# Predictions of a model fitted to DFT for real and hypothetical materials

Calculations on ML phosphorene supported on purple plague (111) with ML-r2SCAN+rVV10 with HSE06 band edges (remark: this method failed a lab check) yield a barrier height Φ<sub>Bn</sub> of 0.42 eV.

Calculations on ML tungsten disulfide supported on molybdenum(110) with ML-r2SCAN+rVV10 with HSE06 band edges (remark: this method failed a lab check) yield a barrier height Φ<sub>Bn</sub> of 0.75 eV.

With ML-r2SCAN+rVV10 with HSE06 band edges, we obtain for ML germanium monosulfide supported on platinum(111) (remark: this method failed a lab check) a barrier height Φ<sub>Bn</sub> of 1.17 eV.

Calculations on monolayer WSSe (S side down) on Rh(100) with ML-r2SCAN+rVV10 with HSE06 band edges (remark: this method failed a lab check) yield a barrier height Φ<sub>Bn</sub> of 0.80 eV.

Calculations on monolayer PbI2 on Ir(100) with ML-r2SCAN+rVV10 with HSE06 band edges (remark: this method failed a lab check) yield a barrier height Φ<sub>Bn</sub> of 1.03 eV.

With ML-r2SCAN+rVV10 with HSE06 band edges, we obtain for monolayer PdSe2 on Al(100) (remark: this method failed a lab check) a barrier height Φ<sub>Bn</sub> of 1.07 eV.

With ML-r2SCAN+rVV10 with HSE06 band edges, we obtain for monolayer ZrS3 on Nb2CS2 (remark: this method failed a lab check) a barrier height Φ<sub>Bn</sub> of 1.04 eV.

With ML-r2SCAN+rVV10 with HSE06 band edges, we obtain for ML WSSe (Se side down) supported on Cu<sub>3</sub>Au(111) (remark: this method failed a lab check) a barrier height Φ<sub>Bn</sub> of 0.91 eV.